Rough figures, taken from calculations and perturbed at random

compound; symmetry; case; functional; remark; result
4H-SiC; -; empty Si lattice site directly beside a single Ga atom replacing Si; approximate HSE06; "Ga_Si–v_Si can rearrange into a lower defect; v_Si can rearrange into a lower defect"; complex binding energy for total charge -3 -0.89 eV
HfO2; Pca21; C at a site normally held by O directly beside F on the O sublattice; approximate HSE06; -; binding energy (positive if they attract) (C_O(+3) + F_O(+1) → C_O–F_O(+4)) -0.44 eV
diamond cubic Si; Fd-3m; interstitial Si atom in the first coordination shell of one Al atom in place of a host Si atom; approximate HSE06; Al_Si–Si_i(+1) has rearranged away from the named sites; neutral binding energy 2.49 eV